Estimates, from a fitted model

Columns: ML-estimated atomic volume Ω [Å³/atom]; ML-estimated Debye temperature [K]; ML-estimated bulk modulus [GPa]
Cr2HK2O10V 14.9 293 25.9
La3EuSe6 27 221 70
K6Zn2O5 19.3 286 40.8
Ho2InSi2 21 291 84
Cr2H14C6Se2N4O7 11.0 294 18.6
SbH24C24Cl3O6 11.0 257 11.4
BI2Ag2NBrF3 23 120 16.4
Na2SiW2O8F2 12.9 353 68
Sn5Cd2Sb5F 27 183 43.9
ClH6KO9P4 12.9 318 19.7
ClNO5 14.1 233 13.9
Ag7Ge6 18.3 230 83
Cd21Si8 21 214 62
Rb3Zr7BCl20 26 212 23.5
SrBi2Rh2 23 157 67
Rb2Tl7H5S14 24 152 21.1
Cs3FeCl5 34 150 15.9
Ba2LuIO6 15.6 363 119
K3ScH6 16.9 370 21.6
MgH2C2O5 10.0 472 40.2
K2FeLiC6N6 16.6 288 25.4
InRe3C14Cl2O14 [P-1, #2] 18.2 209 17.5
K3PrB2O6 15.1 354 57
SrGe2Os2 19.1 259 112